Throughout this document, values are a machine-learned model's estimates of what the named functional would produce, not calculations or measurements. Some random noise has been added.

For Na occupying one Hf site as a nearest neighbour of an extra vanadium atom between lattice sites in hafnon, HfSiO4, we find the ML-estimated HSE06 binding energy (neutral pair relative to its separate neutral parts, positive if bound) to be 8.9 eV.
In the ML-estimated r2SCAN description of an extra Fe atom between lattice sites placed at the amorphous Hf0.7Ga0.3O1.85-on-SiGe3(001) interface (remark: an idealized interface; a learned potential made the glass), the interface segregation energy (lowest-energy interface site minus semiconductor bulk site) is about -0.5 eV.
Note that the ML-estimated HSE06 defect binding energy (pair and separate parts all uncharged, positive means bound) for a defect pair in CeO2 (Fm-3m) with Ta at an interstitial site next to the Mn-on-Ce substitution is 4.1 eV.
Within ML-estimated r2SCAN, the segregation energy (dopant energy at the best interface site minus that inside the semiconductor) for Se on a host lattice site at the Nb3Ge/Si(001) interface (remark: an idealized interface) comes to -1.8 eV.
The ML-estimated r2SCAN prediction for the dopant segregation energy of the Ta interstitial located at the Si(110)/W (bcc) boundary (remark: an idealized interface) is -1.90 eV.
When the 1NN complex of Bi at a site normally held by In with an interstitial Na atom in bixbyite In2O3 is treated with ML-estimated HSE06, the pair binding energy (energy of the isolated neutral defects minus that of the neutral pair) is about 0.8 eV.
The entry for an interface between amorphous Y0.8Ta0.2O1.7 and SiGe3(001) containing a substitutional Sb atom (remark: an idealized interface; a learned potential made the glass) records the ML-estimated r2SCAN best-site segregation energy as about -0.67 eV.
Here the relaxed work of separation for Nb2O5(111) (B-type pentoxide structure) coated with Sn(100), with 6.9 atoms/nm² of Cl at the boundary (remark: this method failed a lab check: a work of adhesion's change between two substrates) is given by ML-estimated r2SCAN+rVV10 as about 0.96 J/m².
Property: segregation energy (final minus initial energy as the dopant leaves the semiconductor interior for the best interface site); system: an extra Sc atom between lattice sites at the boundary between Si(001) and a film of Hf (remark: an idealized interface); ML-estimated r2SCAN value: -2.2 eV.
The short answer is that the ML-estimated r2SCAN impurity-modified work of separation for Cr(110) on TaC(110) (rock salt structure) with 1.3e15 O atoms per square centimetre trapped beneath the film (remark: not checked against measurements) is 1.7 J/m2.
Density functional theory with ML-estimated HSE06 puts the pair stabilization energy (energy saved by combining two neutral defects into a neutral complex) for Te at a site normally held by C and Fe at an interstitial site in adjacent positions in the 3C-SiC lattice at 0.2 eV.
The table lists the ML-estimated r2SCAN dopant segregation energy (best interface site relative to the semiconductor interior, negative if the interface is preferred) for the Al_i defect at the Si(110) face beneath a layer of Hf (remark: an idealized interface) as -2.8 eV.
Within the ML-estimated r2SCAN approximation, the segregation energy per atom (most stable interface position minus a position inside the semiconductor) for the Pt interstitial at the junction of Ta2AlC and Si(111) (remark: an idealized interface) takes the value -2.5 eV.
Based on ML-estimated r2SCAN+rVV10, the relaxed separation energy per unit area for the interface between Ru(0001) and MgO(110) (rock salt structure) containing 0.45 ML of O (remark: this method failed a lab check: a work of adhesion's change between two substrates) is estimated at 1.31 J/m².
The predicted stepwise interstitial binding energy for an extra Ru atom between lattice sites attached to a cluster of three Be substituted next to a vacancy in germanium (remark: all defects neutral), using ML-estimated HSE06, is about 2.2 eV.
Turning to the 1NN complex of an interstitial Ag atom with the F-on-Si substitution in Si (Fd-3m), the ML-estimated HSE06 neutral binding energy (referenced to the two isolated neutral defects, positive if pairing is favoured) amounts to 3.0 eV.
Density functional theory with ML-estimated HSE06 puts the pairing energy (isolated neutral defects minus neutral pair, positive if bound) for the nearest-neighbour pair of Ag at a site normally held by Si and the C monovacancy in SiC (P63mc) at 5.3 eV.
